Formula	Functional	Remark	Electron barrier [eV]
VB2 on top of Si(001), with Mg segregated at the interface	ML-r²SCAN with HSE06 band edges	this method failed a lab check	0.44
ZrW2 on top of BAs(001)	ML-r²SCAN with HSE06 band edges	this method failed a lab check	1.00
YIn3 on Si(111)	ML-r²SCAN with HSE06 band edges	this method failed a lab check	0.32
YRh5 on Si(110), with segregated Sr	ML-r²SCAN with HSE06 band edges	this method failed a lab check	0.54